A fitted model's guesses (not first-principles results)

LaPd2Zn5 (Immm, No. 71) by ML-r²SCAN → estimated band gap 0.00 eV